Output of a DFT surrogate for known or invented materials.

[ML-r2SCAN] Sm2P3N7 [P-421m]: h⁺ polaron eff. mass = 3.9 m0
[ML-r²SCAN+rVV10 and r²SCAN] Sr2Sc2Zn2GaAgSe9 [I-42m, tetragonal]: h⁺ polaron eff. mass = 1.18 m0